Task: estimate the ML-r²SCAN+rVV10 result for amorphous Se49Mg25Ga21Lu5 oxide (remark: a learned potential made the glass).
Answer: mean coordination of the cations 4.5

Q: What does ML-r²SCAN+rVV10 give for amorphous Y54Zr46 oxide (remark: a learned potential made the glass)?
A: The mean coordination of the cations is 6.4.

Q: What does ML-r²SCAN+rVV10 give for glassy 70.9Nb2O5–29.1HfO2 (mol%) (remark: a learned potential made the glass)?
A: The mean coordination of the cations is 5.7.

Task: estimate the ML-r²SCAN+rVV10 result for glassy Al0.67Si0.33O1.36N0.203 (remark: a learned potential made the glass).
Answer: mean coordination of the cations 4.3

Task: estimate the ML-r²SCAN+rVV10 result for glassy Lu0.57Ti0.43O1.123N0.395 (remark: a learned potential made the glass).
Answer: mean coordination of the cations 5.7

Q: What does ML-r²SCAN+rVV10 give for glassy 51.6ZnO–43.2WO3–5.3Al2O3 (mol%) (remark: a learned potential made the glass)?
A: The mean coordination of the cations is 4.7.

Q: What does ML-r²SCAN+rVV10 give for glassy 86.9Al2O3–13.1SnO2 (mol%) (remark: a learned potential made the glass)?
A: The mean coordination of the cations is 4.7.

Task: estimate the ML-r²SCAN+rVV10 result for glassy Ti0.49B0.42La0.09O1.102N0.429 (remark: a learned potential made the glass).
Answer: mean coordination of the cations 4.6

Q: What does ML-r²SCAN+rVV10 give for amorphous Pb45Zr44Nb6W5 oxide (remark: a learned potential made the glass)?
A: The mean coordination of the cations is 5.4.

Q: What does ML-r²SCAN+rVV10 give for glassy 72.4Ta2O5–27.6TiO2 (mol%) (remark: a learned potential made the glass)?
A: The mean coordination of the cations is 5.6.

Q: What does ML-r²SCAN+rVV10 give for glassy Si0.88Zr0.12O0.428N1.048 (remark: a learned potential made the glass)?
A: The mean coordination of the cations is 4.2.

Q: What does ML-r²SCAN+rVV10 give for amorphous K45Zr33Ta22 oxide (remark: a learned potential made the glass)?
A: The mean coordination of the cations is 6.1.

Q: What does ML-r²SCAN+rVV10 give for amorphous Mo nitride (remark: a learned potential made the glass)?
A: The mean coordination of the cations is 5.2.

Task: estimate the ML-r²SCAN+rVV10 result for amorphous Ni75Bi25 oxide (remark: a learned potential made the glass).
Answer: mean coordination of the cations 4.8

Q: What does ML-r²SCAN+rVV10 give for glassy 64.2ZrO2–28.9SrO–7La2O3 (mol%) (remark: a learned potential made the glass)?
A: The mean coordination of the cations is 6.4.

Task: estimate the ML-r²SCAN+rVV10 result for glassy 52.7GeO2–37.4SnO2–9.9Ga2O3 (mol%) (remark: a learned potential made the glass).
Answer: mean coordination of the cations 4.9

Q: What does ML-r²SCAN+rVV10 give for glassy 60.8GeO2–23.7TeO2–12.4TiO2–3.1Nb2O5 (mol%) (remark: a learned potential made the glass)?
A: The mean coordination of the cations is 4.3.

Task: estimate the ML-r²SCAN+rVV10 result for glassy 61HfO2–19TiO2–20BaO (mol%) (remark: a learned potential made the glass).
Answer: mean coordination of the cations 6.4

Task: estimate the ML-r²SCAN+rVV10 result for amorphous Ti58Al28Ta14 oxide (remark: a learned potential made the glass).
Answer: mean coordination of the cations 5.4

Task: estimate the ML-r²SCAN+rVV10 result for amorphous Si71Mg17Fe12 oxynitride with 5% N (remark: a learned potential made the glass).
Answer: mean coordination of the cations 4.2

Q: What does ML-r²SCAN+rVV10 give for glassy 58PbO–42GeO2 (mol%) (remark: a learned potential made the glass)?
A: The mean coordination of the cations is 4.6.

Task: estimate the ML-r²SCAN+rVV10 result for glassy 82SiO2–13MgO–5GeO2 (mol%) (remark: a learned potential made the glass).
Answer: mean coordination of the cations 4.0

Task: estimate the ML-r²SCAN+rVV10 result for glassy Hf0.39Al0.32Sr0.17La0.12O0.873N0.491 (remark: a learned potential made the glass).
Answer: mean coordination of the cations 5.3

Q: What does ML-r²SCAN+rVV10 give for glassy 53ZrO2–47ZnO (mol%) (remark: a learned potential made the glass)?
A: The mean coordination of the cations is 5.5.

Task: estimate the ML-r²SCAN+rVV10 result for glassy 59HfO2–41WO3 (mol%) (remark: a learned potential made the glass).
Answer: mean coordination of the cations 5.8

Q: What does ML-r²SCAN+rVV10 give for amorphous Ba44B44P7Zr5 oxide (remark: a learned potential made the glass)?
A: The mean coordination of the cations is 5.4.

Task: estimate the ML-r²SCAN+rVV10 result for glassy 46.2TiO2–21.5Nb2O5–20.8Ta2O5–11.5Ga2O3 (mol%) (remark: a learned potential made the glass).
Answer: mean coordination of the cations 5.4

Task: estimate the ML-r²SCAN+rVV10 result for glassy 31.6In2O3–56.6ZnO–11.8SnO2 (mol%) (remark: a learned potential made the glass).
Answer: mean coordination of the cations 5.0

Task: estimate the ML-r²SCAN+rVV10 result for amorphous Zr52Mg23W17Sc8 oxide (remark: a learned potential made the glass).
Answer: mean coordination of the cations 5.9

Q: What does ML-r²SCAN+rVV10 give for glassy 72.6SiO2–21B2O3–6.4Li2O (mol%) (remark: a learned potential made the glass)?
A: The mean coordination of the cations is 3.7.

Q: What does ML-r²SCAN+rVV10 give for glassy 74.1Ta2O5–11.1La2O3–14.8HfO2 (mol%) (remark: a learned potential made the glass)?
A: The mean coordination of the cations is 6.0.

Q: What does ML-r²SCAN+rVV10 give for glassy 70.9Sc2O3–10.9Al2O3–10.9TiO2–7.3ZrO2 (mol%) (remark: a learned potential made the glass)?
A: The mean coordination of the cations is 5.8.